Rough figures, taken from calculations and perturbed at random

Q: What does approximate HSE06 give for the Ta-on-Hf substitution and the Si_Hf substitutional defect side by side in HfO2 (Pca21)?
A: The charge-conserving binding energy for Si_Hf(0) + Ta_Hf(+1) → Si_Hf–Ta_Hf(+1) is 0.32 eV.